Machine-learning estimates, not calculations

Q: What does estimated r²SCAN+rVV10 give for Pm-3m NdZn(100) on Pm-3m CsPbCl3(100) (remark: this method failed a lab check: work of separation)?
A: The W_sep is 1.61 J/m^2.

Task: estimate the estimated r²SCAN+rVV10 result for Al(100) covered by IrGe(011).
Answer: W_sep 2.51 J/m^2

Task: estimate the estimated r²SCAN+rVV10 result for TiPtGe(110) covered by Mo5Si3(110) (remark: this method failed a lab check: work of separation).
Answer: W_sep 3.83 J/m^2

Q: What does estimated r²SCAN+rVV10 give for Ta(110) on a ZrSi2(001) substrate (remark: this method has passed no lab check, and failed one on pairs that react)?
A: The W_sep is 3.74 J/m^2.

Task: estimate the estimated r²SCAN+rVV10 result for Ca4As2O(101) covered by Te4O9(0001).
Answer: W_sep 0.98 J/m^2

Task: estimate the estimated r²SCAN+rVV10 result for InGaN2(100) [wurtzite (11-20)] covered by NdS(100) (remark: this method failed a lab check: work of separation).
Answer: W_sep 2.22 J/m^2

Task: estimate the estimated r²SCAN+rVV10 result for Im-3m W(110) on C2/m Sc2Si2O7(110) (remark: this method failed a lab check: work of separation).
Answer: W_sep 1.39 J/m^2

Q: What does estimated r²SCAN+rVV10 give for Mo(110) covered by NiB(010)?
A: The W_sep is 4.43 J/m^2.

Q: What does estimated r²SCAN+rVV10 give for BaNb4O6(100) covered by Ti3InN(100)?
A: The W_sep is 4.74 J/m^2.

Q: What does estimated r²SCAN+rVV10 give for Ni(111) covered by Co2MnGa(100)?
A: The W_sep is 4.83 J/m^2.

Q: What does estimated r²SCAN+rVV10 give for Fm-3m CaF2(111) on Pmc21 ScAlN2(010) [wurtzite (10-10)]?
A: The W_sep is 1.11 J/m^2.

Task: estimate the estimated r²SCAN+rVV10 result for VB(010) covered by Cr(100).
Answer: W_sep 6.68 J/m^2